According to ML-DFT-r2SCAN, Si$_{5}$Pd$_{6}$Zn in Immm, no. 71 has a formation energy from the elements of -0.38 eV atom⁻¹.
At the ML-DFT-r2SCAN level, amorphous Zn63Ni37 (remark: a learned potential made the glass) shows a ρ of 8.02 g/cm3.
At the ML-DFT-HSE06 level, NdZn$_{3}$N$_{3}$ in P6$_{3}$/mmc, no. 194 (remark: without LO-TO splitting) shows a top zone-centre optical mode of 639 cm-1.
At the ML-DFT-r2SCAN level, Hf$_{6}$MgInTc$_{2}$N$_{4}$ in P2$_{1}$/m, no. 11 shows a shear modulus of 108 GPa.
According to ML-r2SCAN+rVV10 with HSE06 band edges, the rutile-type MgF$_{2}$ (110)/Ir (111) interface has an n-type Schottky barrier height of 3.59 eV.
According to ML-r2SCAN+rVV10, In$_{2}$Te$_{4}$S in P$\bar{1}$, no. 2 (temperature: 300) has a direction-averaged phonon thermal conductivity of the isotopically pure crystal at 300 K from the Boltzmann transport equation with r2SCAN of 1.72 W/m-K.
At the ML-RPBE level, the (1 3 2) face of Ca$_{2}$AcCuS$_{4}$ in Cmcm, no. 63 shows a CO adsorption energy (RPBE) of -0.39 eV.
At the ML-DFT-r2SCAN level, Ba2Pd3AuIn4 in P-4m2 shows a formation energy from the elements of -0.66 eV atom⁻¹.
At the ML-DFT-r2SCAN level, the crystalline WIr–a-ZrO$_{2}$ interface, interfacial oxygen 4.5 nm⁻² (remark: a learned potential made the glass) shows an unrelaxed work of separation of 3.15 J m⁻².
At the ML-r2SCAN+rVV10 level, RbNa(OH)2 in Cc shows an effective mass of a hole (m*$_{h}$) of 9.3 m_e.
According to ML-r2SCAN+rVV10, WO$_{3}$ (001) on CrSb (10$\bar{1}$0) (remark: this method failed a lab check) has an interfacial work of separation of 0.78 J m⁻².
At the ML-DFT-r2SCAN level, a PdCoO$_{2}$ contact to β-Ga$_{2}$O$_{3}$ (100) shows an interface energy of 0.35 J m⁻².
According to ML-r2SCAN+rVV10 with HSE06 band edges, In$_{2}$Ge$_{2}$S$_{7}$ (110) [C2/m] covered by Ti (0001), coincidence cell 3 (remark: this method failed a lab check) has an n-type Schottky barrier height of 0.50 eV.
At the ML-DFT-r2SCAN level, the Pt$_{3}$Si–a-Al$_{2}$O$_{3}$ interface, interfacial oxygen 7 nm⁻² (remark: a learned potential made the glass) shows an unrelaxed work of separation of 2.62 J m⁻².
At the ML-DFT-HSE06 level, a S-on-O substitution in Mg$_{2}$P$_{2}$O$_{7}$ in C2/m, no. 12 (remark: further charges may be stable) shows a trap level E$_{t}$ − E$_{v}$ (+/0) of 1.57 eV.
At the ML-DFT-PBEsol level, the (3 0 1) face of RuNb$_{2}$O$_{6}$ in I4/mmm, no. 139 shows a vacuum work function of 5.18 eV.
At the ML-DFT-r2SCAN level, the (01$\bar{1}$2) face of RuGaO$_{3}$ in R$\bar{3}$, no. 148 (from the bulk band edges) shows an ionization potential of 4.83 eV.
According to ML-r2SCAN+rVV10, CdAl$_{3}$SnAs$_{5}$ in C222, no. 21 (temp. 300 K) has a lattice contribution to thermal conductivity in the isotopically pure limit of 13.5 W/m-K.
At the ML-DFT-HSE06 level, Ti$_{2}$RuO$_{6}$ in I4$_{1}$/amd, no. 141 shows a conduction-band effective mass of 1.05 m_e.
According to ML-DFT-r2SCAN, amorphous Si$_{0.75}$Sr$_{0.19}$Y$_{0.06}$O$_{1.78}$ (remark: a learned potential made the glass) has a ΔE$_{form}$ of -3.06 eV atom⁻¹.
At the ML-DFT-r2SCAN level, a dilute Cr dopant in Cu in Fm$\bar{3}$m, no. 225 shows an enthalpy of solution from the pure element of 0.62 eV.
According to ML-DFT-r2SCAN, Fe$_{18}$Ni$_{3}$Ge$_{2}$Ru$_{6}$Pt$_{15}$ in Immm, no. 71 has a plasma energy of 3.31 eV.
At the ML-DFT-HSE06 level, Ga$_{2}$S$_{3}$ in Cmc2$_{1}$, no. 36 shows a predicted band gap of 3.07 eV.
According to ML-r2SCAN with hybrid band edges, amorphous Zr0.9Mg0.1O1.9 on InSb (remark: a learned potential made the glass; this method failed a lab check) has a conduction band discontinuity (barrier for electrons) of 2.78 eV.
At the ML-r2SCAN and r2SCAN+rVV10 level, Fr$_{2}$KNbTe$_{4}$ in I$\bar{4}$2m, no. 121 shows a high-frequency dielectric constant of 5.00.
At the ML-r2SCAN+rVV10 level, the Pb (110)/1L InSe junction shows an unrelaxed work of separation W$_{sep}$ of 0.35 J m⁻².
According to ML-r2SCAN with HSE06 band edges, Ti5Si3 on c-BN(001) (remark: this method failed a lab check) has an n-type Schottky barrier height of 3.09 eV.
According to ML-r2SCAN+U, SrMoSiO5 in C2/c has a shear modulus of 57 GPa.
According to ML-r2SCAN, without spin-orbit coupling, averaged at 300 K, over all directions, Cs$_{2}$PbTa$_{6}$Cl$_{18}$ in R$\bar{3}$, no. 148 has an avg. m$_{h}$* of 6.5 m_e.
At the ML-r2SCAN+rVV10 level, CaIrUO$_{6}$ in P312, no. 149 shows a formation energy from the elements of -2.49 eV atom⁻¹.
According to ML-r2SCAN+U, CaMg$_{2}$Cu$_{3}$O$_{6}$ in R3m, no. 160 has a predicted band gap of 0.95 eV.
According to ML-DFT-r2SCAN, the (2 0 1) face of EuAl$_{3}$(BO$_{3}$)$_{4}$ in C2, no. 5 has an ionization potential of 7.22 eV.